Machine-learning estimates for real and hypothetical materials (not simulated directly)

Crystal & Symmetry & Method & Reflectance (633 nm) [%] \\
\hline
Sc$_{6}$MnGa$_{10}$Co & P4mm & ML-DFT-r2SCAN & 54 \\